ML-r²SCAN+rVV10 with HSE06 band edges gives 1L-GaS/Ta<sub>2</sub>Se (remark: this method failed a lab check) an electron Schottky barrier of 0.37 eV. ML-r²SCAN gives melt-quenched amorphous Ge-Zn-O (cation ratio Ge:Zn = 62:38) (remark: a learned potential made the glass) a static dielectric constant of 9.4. an ML model of a dielectric-dependent hybrid + SOC gives the interface of AgNbO<sub>3</sub> with SrHf<sub>0.5</sub>Ti<sub>0.5</sub>O<sub>3</sub> on Ba<sub>0.5</sub>Ca<sub>0.5</sub>Zr<sub>0.75</sub>Ti<sub>0.25</sub>O<sub>3</sub>(001) (remark: this method failed a lab check) a valence band discontinuity ΔE<sub>v</sub> (positive if higher in AgNbO<sub>3</sub>) of 0.94 eV. ML-r²SCAN+U and HSE06 predicts that strontium iron titanium oxide (SrFe<sub>2</sub>Ti<sub>4</sub>O<sub>12</sub>) [Cm] has a static relative permittivity of 34.9. ML-r²SCAN predicts that the Zr-Cu-Co compound Zr<sub>5</sub>Cu<sub>4</sub>Co [P4/mmm] has an estimated band gap E<sub>g</sub> of 0.00 eV. ML-r²SCAN gives amorphous Sn56Ir22Zr13Ga9 oxide (remark: a learned potential made the glass) a static dielectric constant of 15.4. ML-r²SCAN+rVV10 gives melt-quenched amorphous IGZO (Zn:Ga:In = 50:27:23) (remark: a learned potential made the glass) a tensile modulus of 99 GPa. ML-r²SCAN gives silver magnesium tin selenide (Ag<sub>2</sub>MgSnSe<sub>4</sub>) [P2<sub>1</sub>/m] a formation enthalpy of -0.54 eV/atom. ML-r²SCAN with HSE06 band edges predicts that the point defect N<sub>Se</sub> in copper zinc gallium selenide (CuZn<sub>2</sub>GaSe<sub>4</sub>) [P-42m] (at the chemical potential limit most favorable to the defect) (remark: further charges may be stable) has a defect formation energy at mid-gap of 2.16 eV. ML-r²SCAN+rVV10 with HSE06 band edges predicts that a film of HfO<sub>2</sub>(011) [Pbca] on BiGaO<sub>3</sub>(001) [Pcca] has a valence band discontinuity ΔE<sub>v</sub> (positive if higher in HfO<sub>2</sub>) of -1.00 eV. ML-r²SCAN+rVV10 with HSE06 band edges predicts that rutile-type MgF<sub>2</sub>(100) with a Cu<sub>3</sub>Au(111) overlayer has an electron Schottky barrier of 2.90 eV. ML-r²SCAN with HSE06 band edges gives the point defect Al<sub>Ca</sub> in calcium aluminum nitride (Ca<sub>6</sub>AlN<sub>5</sub>) [P6<sub>3</sub>/mcm] (remark: further charges may be stable) a donor level (0/+) above E<sub>v</sub> of 1.74 eV. ML-r²SCAN gives the Ca-Pt-Ga compound Ca<sub>3</sub>Pt<sub>4</sub>Ga<sub>2</sub> [C2/m] a formation enthalpy of -0.97 eV/atom. ML-HSE06 gives the (001) face of yttrium tantalum beryllium oxide (YTaBeO<sub>5</sub>) [Cmcm] (from the bulk band edges) an ionization energy of 6.70 eV. ML-r²SCAN gives Mn3AgVTe8 [R3m] (remark: without LO-TO splitting) an ω<sub>max</sub>(Γ) of 226 cm-1. ML-r²SCAN+rVV10 with HSE06 band edges gives TiSb<sub>2</sub>(112) [I4/mcm] deposited on RuGe(100) [P2<sub>1</sub>3] (remark: this method failed a lab check) an electron Schottky barrier of 0.35 eV.